Estimated by a model fitted to DFT

crystal  method  remark  work of separation [J/m^2]
Ti<sub>3</sub>InN (100) (Pm-3m) deposited on TaN (100) (Fm-3m)  ML-estimated r2SCAN+rVV10  -  2.92
Nb<sub>3</sub>Se<sub>4</sub> (10-10) (P6<sub>3</sub>/m) deposited on ZnTe (110) (F-43m)  ML-estimated r2SCAN+rVV10  this method failed a lab check: work of separation  0.7
Im-3m W(110) on P-3m1 CaI2(0001)  ML-estimated r2SCAN+rVV10  this method failed a lab check: work of separation  0.26
YN (100) (Fm-3m) deposited on Cu<sub>2</sub>ZnSnS<sub>4</sub> (001) (I-4)  ML-estimated r2SCAN+rVV10  -  1.28